A fitted model's guesses for possibly hypothetical materials.

Task: estimate the ML model of the study of a defect (r²SCAN+rVV10, against HSE06's band edges) result for Ge_S in BiS2 (C2/m, #12) (remark: further charges may be stable).
Answer: ΔHf of the defect at EF = E_VBM + Eg/2 in its most favorable growth limit 2.46 eV

Q: What does ML-r²SCAN+rVV10 with HSE06 band edges give for Te_Zr in Zr2TeS6 (C2/m, #12) (optimal growth conditions for forming the defect) (remark: further charges may be stable)?
A: The formation energy (EF = Eg/2) is 0.19 eV.

Task: estimate the ML-r²SCAN with HSE06 band edges result for V_Cd in Cd4Nb2O9 (P6_3/m, #176) (optimal growth conditions for forming the defect) (remark: further charges may be stable).
Answer: formation energy (EF = Eg/2) 1.95 eV

Q: What does ML-r²SCAN with HSE06 band edges give for H_i in B11O15N (P1, #1) (optimal growth conditions for forming the defect) (remark: further charges may be stable)?
A: The formation energy (EF = Eg/2) is 1.76 eV.

Task: estimate the ML-r²SCAN with HSE06 band edges result for Ag_Bi in AlBiO3 (Pnma, #62) (optimal growth conditions for forming the defect) (remark: further charges may be stable).
Answer: formation energy (EF = Eg/2) 0.35 eV

Task: estimate the ML model of the study of a defect (r²SCAN, against HSE06's band edges) result for H_i in Ag3PSe4 (Pmn2_1, #31) (remark: further charges may be stable).
Answer: ΔHf of the defect at EF = E_VBM + Eg/2 in its most favorable growth limit 1.46 eV

Task: estimate the ML-r²SCAN with HSE06 band edges result for H_i in BTa7O19 (P-6c2, #188) (optimal growth conditions for forming the defect) (remark: further charges may be stable).
Answer: formation energy (EF = Eg/2) -0.36 eV

Task: estimate the ML-r²SCAN with HSE06 band edges result for V_S in YAuSnS3 (C2/m, #12) (optimal growth conditions for forming the defect) (remark: further charges may be stable).
Answer: formation energy (EF = Eg/2) 1.64 eV

Q: What does ML-r²SCAN+rVV10 with HSE06 band edges give for Mn_W in WS2 (P6_3/mmc, #194) (optimal growth conditions for forming the defect) (remark: further charges may be stable)?
A: The formation energy (EF = Eg/2) is 1.80 eV.

Task: estimate the ML-r²SCAN with HSE06 band edges result for Cl on S's site in CaB4S7 (Pmn21) (in the growth that favours it most) (remark: further charges may be stable).
Answer: formation energy (EF = Eg/2) 1.76 eV

Q: What does ML-r²SCAN with HSE06 band edges give for a technetium substitutional on selenium in monoclinic Cu2Al2TeSe3 (C2, monoclinic) (at the chemical potential limit most favorable to the defect) (remark: further charges may be stable)?
A: The formation energy (EF = Eg/2) is 2.88 eV.

Q: What does an ML model of the study of a defect (r²SCAN, against HSE06's band edges, with one trapped carrier's self-interaction removed) give for Li_i in BiNbO4 (P-1, #2) (remark: further charges may be stable)?
A: The ΔHf of the defect at EF = E_VBM + Eg/2 in its most favorable growth limit is 0.37 eV.

Task: estimate the ML-r²SCAN+rVV10 with HSE06 band edges result for interstitial As in LaAs (P63mc) (in the growth that favours it most) (remark: further charges may be stable).
Answer: formation energy (EF = Eg/2) 1.49 eV

Task: estimate the ML model of the study of a defect (r²SCAN, against HSE06's band edges) result for Ni_Cu in Cu2GeTeS2 (Imm2, #44) (remark: further charges may be stable).
Answer: ΔHf of the defect at EF = E_VBM + Eg/2 in its most favorable growth limit 0.68 eV

Task: estimate the ML-r²SCAN+rVV10 with HSE06 band edges result for H_i in SrCaSe2 (P4/nmm, #129) (optimal growth conditions for forming the defect) (remark: further charges may be stable).
Answer: formation energy (EF = Eg/2) 2.01 eV

Task: estimate the ML-r²SCAN with HSE06 band edges result for V_Te in Mg2Re2Te5 (R-3, #148) (optimal growth conditions for forming the defect) (remark: further charges may be stable).
Answer: formation energy (EF = Eg/2) 2.49 eV

Task: estimate the ML-r²SCAN with HSE06 band edges result for Co_W in WO3 (P-1, #2) (optimal growth conditions for forming the defect) (remark: further charges may be stable).
Answer: formation energy (EF = Eg/2) 4.04 eV

Q: What does an ML model of the study of a defect (r²SCAN, against HSE06's band edges, with one trapped carrier's self-interaction removed) give for Mg_Sc in Sc4Al3InN8 (P1, #1) (remark: further charges may be stable)?
A: The ΔHf of the defect at EF = E_VBM + Eg/2 in its most favorable growth limit is -0.03 eV.

Q: What does ML-r²SCAN+rVV10 with HSE06 band edges give for V_Se in Ca5Se4S (Immm, #71) (optimal growth conditions for forming the defect) (remark: further charges may be stable)?
A: The formation energy (EF = Eg/2) is -0.46 eV.

Task: estimate the ML-r²SCAN with HSE06 band edges result for interstitial N in C2H5K2NO5S2 (P21/c) (in the growth that favours it most) (remark: further charges may be stable).
Answer: formation energy (EF = Eg/2) 3.74 eV

Q: What does ML-r²SCAN with HSE06 band edges give for Se on S's site in CuPt2S4 (P2/m) (in the growth that favours it most) (remark: further charges may be stable)?
A: The formation energy (EF = Eg/2) is 0.10 eV.

Q: What does an ML model of the study of a defect (r²SCAN, against HSE06's band edges) give for H_i in Mg2C3 (Pnnm, #58) (remark: further charges may be stable)?
A: The ΔHf of the defect at EF = E_VBM + Eg/2 in its most favorable growth limit is 1.56 eV.

Task: estimate the ML-r²SCAN with HSE06 band edges result for V_Ga in MgB9Ga (R-3m, #166) (optimal growth conditions for forming the defect) (remark: further charges may be stable).
Answer: formation energy (EF = Eg/2) 0.99 eV

Task: estimate the ML model of the study of a defect (r²SCAN, against HSE06's band edges) result for Na_i in CdGeAs2 (I-42d, #122) (remark: further charges may be stable).
Answer: ΔHf of the defect at EF = E_VBM + Eg/2 in its most favorable growth limit 0.90 eV